compound & space group & functional & result \\
\hline
Au$_{3}$O$_{4}$ & Ibam & ML-r2SCAN & E$_{f}$ 0.0 eV/atom \\
ZnAl$_{2}$ & Fm$\bar{3}$m & ML-r2SCAN & resistivity ρ at 300 K 5 uOhm cm \\
Li(NH$_{3}$)BH$_{4}$ & Pnma & ML-r2SCAN+rVV10 & E$_{f}$ -0.4 eV/atom \\
Cu(110) contact to monolayer MoS$_{2}$ & - & ML-r2SCAN+rVV10 & work of adhesion W$_{adh}$ for rigid separation 1.1 J m⁻² \\